Learned estimates of DFT results for real and hypothetical materials (not simulated directly).

NaPO<sub>3</sub>NH<sub>3</sub> [R-3]
functional: an ML model of an optimally tuned hybrid with spin-orbit coupling
predicted VBM–CBM gap: 9.24 eV

Mn<sub>6</sub>N<sub>16</sub> [P6<sub>3</sub>/m]
functional: ML-DD-r2SCANH
predicted VBM–CBM gap: 0.40 eV

Ra<sub>3</sub>CaTa<sub>6</sub>Sb<sub>2</sub>O<sub>7</sub> [P2<sub>1</sub>/c]
functional: ML-HSE06
predicted VBM–CBM gap: 0.00 eV

Sr3Ca2O5 [P63/mmc]
functional: ML-HSE06
predicted VBM–CBM gap: 4.75 eV

Y4SnSi2Te [P-6m2]
functional: ML-HSE06
predicted VBM–CBM gap: 0.00 eV

TaV<sub>3</sub>Se<sub>6</sub> [C2/m]
functional: ML-HSE06
predicted VBM–CBM gap: 0.21 eV

SrTa<sub>7</sub>Cu<sub>14</sub>Ag<sub>7</sub>Se<sub>30</sub> [P2<sub>1</sub>/c]
functional: ML-HSE06
predicted VBM–CBM gap: 1.98 eV

NaLiMn2C4O12 [P-1]
functional: ML-HSE06
predicted VBM–CBM gap: 2.70 eV

Pb<sub>3</sub>Nb<sub>4</sub>O<sub>13</sub> [R3]
functional: ML-HSE06
predicted VBM–CBM gap: 3.70 eV

Hf2O(PO4)2 [Cmce]
functional: ML-HSE06
predicted VBM–CBM gap: 6.87 eV

Tl<sub>3</sub>YBi<sub>2</sub>S<sub>6</sub> [C2/m]
functional: ML-GW (G₀W₀@HSE06)
predicted VBM–CBM gap: 1.55 eV

Sn<sub>6</sub>IBr<sub>3</sub>N<sub>6</sub>Cl<sub>2</sub> [I4<sub>1</sub>/amd]
functional: ML-HSE06
predicted VBM–CBM gap: 1.74 eV

MgGa2O4 [P212121]
functional: ML-DD-RSH-CAM with spin-orbit coupling
predicted VBM–CBM gap: 6.42 eV

C<sub>14</sub>H<sub>4</sub>N<sub>2</sub>O<sub>8</sub>Zn<sub>2</sub> [P4<sub>2</sub>/mnm]
functional: ML-HSE06
predicted VBM–CBM gap: 4.11 eV

CaYCuTeS2 [Cmcm]
functional: ML-HSE06
predicted VBM–CBM gap: 1.38 eV

Tl3Np2PrSe6 [C2/m, #12]
functional: ML-HSE06
remark: 4f levels left out
predicted VBM–CBM gap: 1.72 eV

Zr(TeO<sub>3</sub>)<sub>2</sub> [P4<sub>1</sub>2<sub>1</sub>2]
functional: ML-HSE06
predicted VBM–CBM gap: 4.83 eV

Cs<sub>8</sub>Li<sub>16</sub>B<sub>7</sub>SbTe<sub>3</sub>S<sub>21</sub> [Pnma]
functional: ML-HSE06
predicted VBM–CBM gap: 3.08 eV

Y<sub>16</sub>BiHf<sub>15</sub>O<sub>56</sub> [R-3m]
functional: ML-HSE06
predicted VBM–CBM gap: 1.27 eV

NaAlO2 [Fd-3m]
functional: ML-HSE06
predicted VBM–CBM gap: 5.02 eV

Li<sub>2</sub>Ca<sub>3</sub>NpS<sub>6</sub> [P1]
functional: ML-HSE06
predicted VBM–CBM gap: 2.71 eV

Mg3Ni2Ir2NO12 [Cmmm]
functional: ML-HSE06
predicted VBM–CBM gap: 0.40 eV

SnMg<sub>6</sub>Te<sub>8</sub> [R-3]
functional: ML-HSE06
predicted VBM–CBM gap: 0.38 eV

Mg<sub>2</sub>InVN<sub>4</sub> [I-42m]
functional: ML-HSE06
predicted VBM–CBM gap: 2.90 eV